Estimates, from a fitted model

For each compound: ML-estimated band gap [eV]; ML-estimated fusion temperature [kelvins]; ML-estimated formation energy [eV per atom]; ML-estimated static dielectric constant
Cu₀.₉₆InGeAu₀.₀₄Se₄: 1.42 1062 -0.46 12
SiSe: 1.38 1113 -0.43 10
Nd₂₀Mo₁₂Br₄S₆₃: 1.47 1480 -1.52 17
B₆S: 3.44 2425 -0.42 7.3
Cu₂Cr₃SbS₈: 0.73 1260 -0.68 16
Cs1.4Na0.6In2SiSe6: 2.55 1022 -0.94 9
Mn0.8Sr0.2Sb2Se4: 0.70 936 -0.48 50
Sn0.8As3Si2Ge0.2: 0.95 960 -0.13 18
Sr2Ge0.25Si0.75O4: 5.82 2072 -3.26 12
Sb₂Te₂.₉₅Se₀.₀₅: 0.27 860 -0.13 210
barium magnesium tin selenide BaMgSnSe₄: 2.14 1257 -1.29 10
Ta7Se3O19: 3.29 1659 -2.52 26
ZnFePt2O6: 1.55 1432 -1.13 14
Mo0.05W0.95O3: 2.75 1613 -2.17 74
Rb₀.₀₈K₀.₉₂SmP₂S₇: 2.89 1015 -1.06 10
GaHgO₆Pb₂: 1.80 1172 -1.16 19